Approximate values: calculated results with some random noise added.

The approximate hybrid DFT (HSE06) value of the association energy (neutral pair from neutral constituents, energy cost of separating the pair) for a pair made of a Zn dopant on a Ga site and a Be dopant on a Ga site (Zn_{Ga}–Be_{Ga}) in zinc-blende AsGa (F-43m, cubic) is about -0.44 eV.
For N on O's site next to N on O's site in cubic Y2O3 (Ia-3), the approximate hybrid DFT (HSE06) association energy (neutral pair from neutral constituents, energy cost of separating the pair) is 0.6 eV.
The association energy (neutral pair from neutral constituents, energy cost of separating the pair) for a pair made of a Mg dopant on an In site and a Hf dopant on an In site (Mg_{In}–Hf_{In}) in bixbyite In2O3, according to approximate hybrid DFT (HSE06), is 2.2 eV.
Note that the approximate hybrid DFT (HSE06) association energy (neutral pair from neutral constituents, energy cost of separating the pair) for a pair made of a Mg dopant on a Zr site and a F dopant on an O site (Mg_{Zr}–F_{O}) in baddeleyite (O2Zr) is 4.24 eV.
The predicted association energy (neutral pair from neutral constituents, energy cost of separating the pair) for Sc on Hf's site next to Ta on Hf's site in HfO2 (Pca21), using approximate hybrid DFT (HSE06), is about 5.09 eV.
When a pair made of the H interstitial and an Al dopant on an Y site (H_{i}–Al_{Y}) in cubic O3Y2 (Ia-3, cubic) is treated with approximate hybrid DFT (HSE06), the association energy (neutral pair from neutral constituents, energy cost of separating the pair) is about -0.42 eV.
With the approximate hybrid DFT (HSE06) functional, the association energy (neutral pair from neutral constituents, energy cost of separating the pair) for F on O's site next to Mg on Zr's site in monoclinic ZrO2 (P21/c) works out to about 3.97 eV.
For reference, the approximate hybrid DFT (HSE06) association energy (neutral pair from neutral constituents, energy cost of separating the pair) for a pair made of a Zn vacancy defect and a P dopant on a Te site (v_{Zn}–P_{Te}) in ZnTe (zinc telluride) (F-43m, cubic) (remark: P_Te–v_Zn can rearrange into a lower defect) is 0.2 eV.
